- Al2Hf3Se6 (space group P-1): ML-r²SCAN volume 23.0 Å³/atom